Q: What does ML-r²SCAN shifted to the HSE06 gap give for MgCr2SiSe6 (space group R3)?
A: The ideal solar cell efficiency for a 0.5 μm thick absorber with direct absorption only is 22.6 %.